Estimates, from a fitted model

Columns: ML-estimated band gap [electron-volts]; ML-estimated formation enthalpy [eV/atom]; ML-estimated bulk modulus [gigapascals]
CsAl0.8Fe0.2Mo2O8 | 2.68 -2.29 33
YbScO3 | 4.30 -3.84 180
GaAs0.91Sb0.09 | 1.15 -0.38 72
CrBi1.2Y0.8Br2O11 | 2.63 -1.07 50
LiGe2P3 | 1.76 -0.28 59
P2Mo2SO11 | 2.29 -2.01 36
RbPb0.3Sn0.7F3 | 3.92 -2.61 25
Hg0.03Be0.97Te | 2.63 -0.46 64
Tl0.9In0.8Sn0.1Se2 | 1.72 -0.54 24
Si0.95Ge0.05O2 | 8.18 -3.08 44
Lu0.61Pr0.39VN4 | 1.53 -0.92 140
CsBaB5O9 | 4.69 -2.77 34
B13C1.96Si0.04 | 1.54 -0.11 220
Cs1.3Rb0.7TeI6 (space group Fm-3m, No. 225) | 1.45 -0.85 12
Cl5NaPb2 (space group C2/c, No. 15) | 4.27 -1.44 23
GeBi6Te9.9S0.1 | 0.20 -0.19 36
Al0.58Fe0.42N | 1.64 -0.95 180
Zn2GaAgS4 | 2.81 -0.83 73
Pr3Si1.97Ge0.03S8Cl | 3.02 -1.77 54
CoZn(CN)4 | 4.73 0.18 40
K3Sb2Br9 | 2.48 -1.23 14
CsPb0.76Sn0.24I3 | 1.47 -1.06 13
Zn0.82Hg0.18Te | 1.42 -0.50 48
K0.8Na1.2SnAs2S6 | 1.95 -0.65 23
Cs2.94Cr0.06As9Te4S32 | 1.97 -0.26 16
SrSe0.95O0.05 | 3.84 -2.34 48
NaFe0.13Sn1.87O4 | 2.84 -1.94 120
CsZn2Fe3O7 | 2.23 -1.76 100
CuSiNiS4 (space group Imma, No. 74) | 0.94 -0.61 90
Ti4Pb2Cl2O9 | 2.91 -2.64 80
Na2PdSe10 | 1.47 -0.37 20
Rb2Pt0.3Sn0.7Cl6 | 2.76 -1.63 13